## ZnGa₄Sn₄S₂ (space group I-42m, no. 121)
ML-r²SCAN results
ε2^inter(1 eV): 10.7

## Sr₂AgSeF₁₀ (space group I4/mmm, no. 139)
ML-r²SCAN results
stiffness matrix element C13: 40 GPa

## Mn₅Zn₂GaSi₂ (space group P4/mbm, no. 127)
ML-r²SCAN results
ε2^inter(1.5 eV): 25.3

## Ta₂GaAs (space group Cmcm, no. 63)
ML-r²SCAN results
stiffness matrix element C13: 136 GPa

## BaB4O7 (space group Cmcm)
ML-r2SCAN+U shifted to the HSE06 gap results
birefringence value (Δn) at λ = 589 nm: 0.0125

## Y₅InPd₆ (space group Immm, no. 71)
ML-r²SCAN results
minimum plasma frequency: 3.82 eV

## Rb2UPuS4 (space group P2/m)
ML-r2SCAN+rVV10 results
DOS spin polarization at EF: 100 %

## Ba₅NiSb₃As (space group C2, no. 5)
ML-r2SCAN+rVV10 and r2SCAN results
average LO phonon energy: 15.2 meV

## Ca4PS2 (space group Cmcm)
ML-r2SCAN+rVV10 results
transverse contraction ratio: 0.229

## YbOF (space group R-3m, no. 166)
ML-r2SCAN+rVV10 and HSE06 results
IR intensity summed over all modes: 1430 km/mol

## Rb₂Na₄Be₂O₅ (space group P4₂/mnm, no. 136), at 300 K
ML-r²SCAN results
wave-like tunneling share of κL in percent: 14.4

## Cs2MnCl4 (space group P1)
ML-r2SCAN+U+rVV10 shifted to the HSE06 gap results
double refraction at long wavelengths: 0.0152

## Mo₃O₇Cl₄ (space group P2₁/c, no. 14)
ML-r2SCAN+rVV10 results
splitting of the top two valence bands: 0.001 eV

## Rb₂SnCr₃O₁₂ (space group R-3m, no. 166)
ML-r2SCAN shifted to the HSE06 gap results
double refraction at long wavelengths: 0.051

## NaSr₂ClO₆ (space group Cmmm, no. 65)
ML-r²SCAN results
P-wave velocity VP: 5.69 km s⁻¹

## SrSn₃Te₄ (space group Pm, no. 6)
ML-r2SCAN+rVV10 and r2SCAN results
maximum squared thickness-shear coupling factor: 11.7 %